cubic SrTiO3 (110) covered by tetragonal In (101), fit 3 by ML-r²SCAN+rVV10 with HSE06 band edges (remark: this method failed a lab check) => Schottky barrier Φn 0.17 eV
cubic Cu3TaS4 (100) covered by hexagonal Mg (10-11) by ML-r²SCAN+rVV10 with HSE06 band edges (remark: this method failed a lab check) => Schottky barrier Φn 0.71 eV